| Formula | Space group | Method | Interband ε2 (2 eV) |
|---|---|---|---|
| Y4Ni2Sn2Ge6Pt11 | P4/mmm | ML-DFT-r2SCAN | 16.4 |
| Th24Al8Co3Ru21 | Cmcm | ML-DFT-r2SCAN | 26.8 |
| Mg3Cu12Sb | P4/mmm | ML-DFT-r2SCAN | 7.5 |
| barium monogermanide (BaGe) | Pnma | ML-DFT-r2SCAN | 13.1 |
| Sc2ZnBi4 | R-3 | ML-r2SCAN+rVV10 | 26.8 |
| Rh3PdSi2 | Pmc21 | ML-DFT-r2SCAN | 19.5 |
| Zr4ZnSnGe2 | P-6m2 | ML-DFT-r2SCAN | 17.3 |
| YNiGa3Sn | Cmcm | ML-DFT-r2SCAN | 27.6 |